Machine-learning estimates for materials that may not exist (not first-principles results):

ML-DFT-HSE06 run on Cs7SbTe2 (Immm), (100) slab, from the bulk band edges finished: ionization energy = 2.01 eV
ML-DFT-HSE06 run on GeN2Sr (P4/nmm), (100) slab, from the bulk band edges finished: ionization energy = 4.26 eV
ML-r2SCAN+U run on AuF6LiPd (C2/c), (110) slab, from the bulk band edges finished: ionization energy = 7.49 eV
ML-DFT-HSE06 run on HgO5Sr4 (C2/m), (010) slab, from the bulk band edges finished: ionization energy = 4.40 eV